Values estimated by a neural network for real and hypothetical materials (not calculations).

[ML-DD-r2SCANH with spin-orbit coupling] SeTe4Zn5 (I-4m2): predicted VBM–CBM gap = 2.15 eV
[ML-DFT-HSE06] CuSi2O4(OH) (P-1): predicted VBM–CBM gap = 3.94 eV
[ML-DFT-HSE06] Cs4MgO12Pu3 (Im-3m): predicted VBM–CBM gap = 2.09 eV
[ML-DFT-HSE06] In2Ir4LaSn4 (P-6m2): predicted VBM–CBM gap = 0.00 eV
[ML-DFT-HSE06] InSnSb2 (R-3m): predicted VBM–CBM gap = 0.00 eV
[ML-DFT-HSE06] GeS8SiSn2V4 (Pnma): predicted VBM–CBM gap = 1.20 eV
[ML-DFT-HSE06] BaMg2P2 (Pnma): predicted VBM–CBM gap = 1.69 eV
[ML-DFT-HSE06] AsNbO6V (P-31c): predicted VBM–CBM gap = 1.66 eV